Estimates for ideal, clean interfaces

According to ML-estimated r2SCAN+rVV10, Pm-3m VTc(100) on Cmcm NiB(010) has a W_sep of 5.38 J/m². According to ML-estimated r2SCAN+rVV10, HoHg (111) (Pm-3m) deposited on LaAlO3 (0001) (R-3c) (remark: this method failed a lab check: work of separation) has a W_sep of 1.81 J/m². According to ML-estimated r2SCAN+rVV10, ScB2 (11-20) (P6/mmm) deposited on Cu3Sn (100) (Pmmn) has a W_sep of 3.08 J/m². At the ML-estimated r2SCAN+rVV10 level, Ta3Al2C (110) (P4132) deposited on InP (110) (F-43m) (remark: this method failed a lab check: work of separation) shows a W_sep of 2.33 J/m². At the ML-estimated r2SCAN+rVV10 level, Nb2AlC (0001) (P63/mmc) deposited on Mo2C (010) (Pbcn) shows a W_sep of 5.17 J/m². At the ML-estimated r2SCAN+rVV10 level, HoRh (111) (Pm-3m) deposited on RbHoSe2 (10-14) (R-3m) (remark: this method failed a lab check: work of separation) shows a W_sep of 1.27 J/m². At the ML-estimated r2SCAN+rVV10 level, TaN (10-11) (P-6m2) deposited on TaNi2 (110) (I4/mmm) shows a W_sep of 4.8 J/m². At the ML-estimated r2SCAN+rVV10 level, B13C2 (0001) (R-3m) deposited on Ba3V2O8 (0001) (R-3m) (remark: this method failed a lab check: work of separation) shows a W_sep of 1.71 J/m². At the ML-estimated r2SCAN+rVV10 level, Ti (0001) (P63/mmc) deposited on AgAlS2 (110) (I-42d) (remark: this method failed a lab check: work of separation) shows a W_sep of 2.69 J/m². According to ML-estimated r2SCAN+rVV10, Fe (110) (Im-3m) deposited on Rh2P (111) (Fm-3m) has a W_sep of 3.25 J/m². According to ML-estimated r2SCAN+rVV10, TiSi2 (111) (C49 structure) with a Cu (111) overlayer (remark: this method has passed no lab check, and failed one on pairs that react) has a W_sep of 2.9 J/m². At the ML-estimated r2SCAN+rVV10 level, HoHg (111) (Pm-3m) deposited on CaMg2As2 (10-11) (P-3m1) (remark: this method failed a lab check: work of separation) shows a W_sep of 1.38 J/m². According to ML-estimated r2SCAN+rVV10, ZrMo2 (111) (Fd-3m) deposited on BaSiO3 (001) (P212121) (remark: this method failed a lab check: work of separation) has a W_sep of 1.63 J/m². According to ML-estimated r2SCAN+rVV10, Ti5Si4 (100) (P41212) deposited on BiPO4 (0001) (P3121) (remark: this method failed a lab check: work of separation) has a W_sep of 2.49 J/m². According to ML-estimated r2SCAN+rVV10, YIr2 (110) (Fd-3m) deposited on TiO2 (101) (I41/amd) (remark: this method failed a lab check: work of separation) has a W_sep of 1.88 J/m². At the ML-estimated r2SCAN+rVV10 level, NdSe (100) (Fm-3m) deposited on LuPd (111) (Pm-3m) shows a W_sep of 1.58 J/m². According to ML-estimated r2SCAN+rVV10, NbO (100) (Pm-3m) deposited on PdGe (011) (Pnma) has a W_sep of 2.86 J/m². According to ML-estimated r2SCAN+rVV10, Hf (0001) (P63/mmc) deposited on NbTe2 (20-1) (C2/m) has a W_sep of 2.09 J/m². According to ML-estimated r2SCAN+rVV10, I4/mcm V5Si3(101) on C2/m Nb2Se(100) has a W_sep of 2.85 J/m². According to ML-estimated r2SCAN+rVV10, BaWO4 (101) (scheelite type) with a Sb (0001) overlayer (remark: this method failed a lab check: a work of adhesion's change between two substrates) has a W_sep of 0.25 J/m². According to ML-estimated r2SCAN+rVV10, TaB2 (0001) (P6/mmm) deposited on Ar (111) (Fm-3m) (remark: this method failed a lab check: work of separation) has a W_sep of 0.3 J/m². According to ML-estimated r2SCAN+rVV10, C (111) (Fd-3m) deposited on AgTcO4 (101) (I41/a) has a W_sep of 2.05 J/m². According to ML-estimated r2SCAN+rVV10, Cmcm SrSn(010) on P63/mmc MoSe2(0001) (remark: this method failed a lab check: work of separation) has a W_sep of 0.72 J/m². At the ML-estimated r2SCAN+rVV10 level, Ti (10-10) (P63/mmc) deposited on TiAl (110) (P4/mmm) shows a W_sep of 3.77 J/m².